Properties predicted by machine learning for known or invented materials

| compound | symmetry | method | remark | highest phonon wavenumber at q = 0 (without LO–TO splitting) [cm⁻¹] |
|---|---|---|---|---|
| monoclinic ErAgMo2O8 | C2/m | ML-r2SCAN meta-GGA | without LO-TO splitting | 923 |
| CaWO4 | P2/c | ML-r2SCAN+U | without LO-TO splitting | 921 |
| orthorhombic LaZr2Si4 | Immm | ML-r2SCAN meta-GGA | without LO-TO splitting | 420 |
| monoclinic NiMnF8 | P2/c | ML-r2SCAN+rVV10 | without LO-TO splitting | 764 |
| monoclinic NiGaON | C2/m | ML-r2SCAN meta-GGA | without LO-TO splitting | 738 |
| orthorhombic K2Pd3US6 | Fmmm | ML-r2SCAN meta-GGA | without LO-TO splitting | 351 |
| Sr6Hf5TaO17N | Pmmm | ML-r2SCAN meta-GGA | without LO-TO splitting | 879 |
| monoclinic SrMgHf2O6 | P2_1/m | ML-r2SCANh | without LO-TO splitting | 811 |
| trigonal In3Ge3Sb2O12 | P-31m | ML-r2SCAN meta-GGA | without LO-TO splitting | 777 |
| tetragonal ordered PtSe0.5S0.5 | P-4m2 | ML-r2SCAN meta-GGA | without LO-TO splitting | 415 |
| rhombohedral Cr2(VO4)3 | R-3c | ML-r2SCAN+U | without LO-TO splitting | 997 |
| rhombohedral NaDyS2 | R-3m | ML-r2SCAN meta-GGA | without LO-TO splitting | 277 |